ML-r2SCAN gives ZnTa₂Nb₆O₂₁ (#14) an energy of formation of -2.87 eV per atom.

ML-r2SCAN+U predicts that Ni₆YSm₂As₃O₁₈ (#12) has an energy of formation of -2.05 eV per atom.